Approximate values: calculated results with some random noise added.

What does approximate DFT (r2SCAN) give for the upper bound on the migration barrier in the (0 0 1) plane of migration of the Sb interstitial in ordered crystalline ZnGaInO₄ (charge state +5) (remark: In r2SCAN a form with the displaced host atom further from the guest, or the host further rearranged, lies up to 0.8 eV below the lowest compact form; The lowest form's or the saddle's largest moves, in the smaller cell and then in HSE06, add up to over 0.8 Å, so HSE06's value is less sure)? 2.7 eV.
Note that the approximate DFT (r2SCAN) activation barrier for 3D migration (upper bound) for migration of the Cr interstitial in wurtzite AlN (charge state 0) (remark: At the highest saddle the closed shell isn't the lowest electronic state; If the spin changes on the way, to 4 unpaired electrons, the barrier in r2SCAN could be as low as 1.31 eV; If the spin changes on the way, to 4 unpaired electrons, the barrier in HSE06 could be as low as 1.23 eV; If the spin changes on the way, to 2 unpaired electrons, the barrier in r2SCAN in the smaller cell could be as low as 1.58 eV) is 3.46 eV.
Here the activation barrier for 3D migration (upper bound) for migration of the In interstitial in rhombohedral AlLaO₃ (charge state +1) (remark: r2SCAN's barrier changed by -0.31 eV from the smaller supercell to the larger, so it may not be converged in the cell's size) is given by approximate DFT (r2SCAN) as about 0.91 eV.
In the case of migration of the Ta interstitial in ordered ferroelectric Hf₀.₅Zr₀.₅O₂ (charge state +5) (remark: The r2SCAN search in the smaller supercell gave a path whose top lies 0.3 eV above this path's highest saddle in that same cell; r2SCAN's barrier changed by -0.65 eV from the smaller supercell to the larger, so it may not be converged in the cell's size), the activation barrier for 3D migration (upper bound) from approximate DFT (r2SCAN) is 2.61 eV.
With exchange and correlation described by approximate DFT (r2SCAN), the upper bound on the migration barrier in the (1 0 0) plane for migration of the Zr interstitial in β-Ga₂O₃ (charge state +4) (remark: In r2SCAN a form with the displaced host atom further from the guest, or the host further rearranged, lies up to 0.2 eV below the lowest compact form) is 1.96 eV.
In the case of migration of the B interstitial in β-Ga₂O₃ (charge state +3), the upper bound on the migration barrier in the (2 0 1̄) plane from approximate DFT (r2SCAN) is about 1.79 eV.
The entry for migration of the H interstitial in C54 TiSi₂ records the approximate DFT (r2SCAN) activation barrier for 3D migration (upper bound) as about 0.83 eV.
When migration of the Co interstitial in monoclinic HfO₂ (charge state +2, unpaired electrons: 1) (remark: If the spin changes on the way, to 3 unpaired electrons, the barrier in r2SCAN could be as low as 3.10 eV; If the spin changes on the way, to 3 unpaired electrons, the barrier in HSE06 could be as low as 2.89 eV) is treated with approximate DFT (r2SCAN), the activation barrier for 3D migration (upper bound) is about 3.86 eV.
Method: approximate DFT (r2SCAN); property: activation barrier for 3D migration (upper bound); structure: migration of the Mn interstitial in rhombohedral YOF (charge state +3, unpaired electrons: 4) (remark: r2SCAN's barrier changed by +0.32 eV from the smaller supercell to the larger, so it may not be converged in the cell's size; In r2SCAN a form with the displaced host atom further from the guest, or the host further rearranged, lies up to 0.4 eV below the lowest compact form; In r2SCAN the search met a form with two or more host atoms on other elements' sites, 2.9 eV under the path's top; The r2SCAN search in 96 sites also met a path whose top is at only about 2.0 eV; The lowest form's or the saddle's largest moves, in the smaller cell and then in HSE06, add up to over 0.8 Å, so HSE06's value is less sure); value: about 4.61 eV.
The entry for F migration by the interstitial mechanism in ZrO2 (P21/c, monoclinic, charge -1) (remark: The lowest form's or the saddle's largest moves, in the smaller cell and then in HSE06, add up to over 0.8 Å, so HSE06's value is less sure) records the approximate DFT (r2SCAN) activation barrier for 3D migration (upper bound) as about 2.65 eV.
Within the approximate DFT (r2SCAN) approximation, the activation barrier for 3D migration (upper bound) for Hf migration by the interstitial mechanism in GeO2 (P3121, α-quartz, charge +2) (remark: The program warned of excitonic_instability at the lowest form or on the highest hop, so an electronic state may not be the lowest; At the highest saddle the closed shell isn't the lowest electronic state) takes the value about 2.7 eV.
Approximate DFT (r2SCAN) puts the activation barrier for 3D migration (upper bound) for migration of the S interstitial in tetragonal SnO (charge state 0) at about 2.8 eV.
The approximate DFT (r2SCAN) result for the activation barrier for 3D migration (upper bound) of Sb migration by the interstitial mechanism in SiGe (F-43m, ordered zinc-blende, charge -1) is 1.4 eV.
The approximate DFT (r2SCAN) data give the activation barrier for 3D migration (upper bound) for migration of the P interstitial in α-quartz GeO₂ (charge state +5) as about 2.7 eV.
Property: activation barrier for 3D migration (upper bound); system: In migration by the interstitial mechanism in SiC (P63mc, 4H, charge +1); approximate DFT (r2SCAN) value: 3.93 eV.
The activation barrier for 3D migration (upper bound) that approximate DFT (r2SCAN) assigns to migration of the Al interstitial in orthorhombic Si₂N₂O (charge state +3) is about 4.10 eV.
